Machine-learning estimates, not calculations

[ML-HSE06] germanium, C on Ge's site next to interstitial Na: Fermi-level-dependent binding energy at the valence band's top = -0.13 eV